| Compound | Space group | Case | Method | Remark | Result |
|---|---|---|---|---|---|
| LaS4SiTl | P2_1, monoclinic | - | ML-DFT-r2SCAN | - | calculated density 4.54 g/cm³ |
| CoGaCrO4 | Imma | - | ML-r2SCAN+U and HSE06 | - | intensity of the strongest IR band 1067 km/mol |
| TiSn2O4 | P42/mbc | In on Sn's site | ML-r2SCAN with HSE06 band edges | further charges may be stable | transition level ε(0/+1) measured down from the CBM 1.20 eV |
| Cd2Li3Pt3 | Pmmm, orthorhombic | - | ML-DFT-r2SCAN | - | longitudinal wave speed cL 3.75 km/s |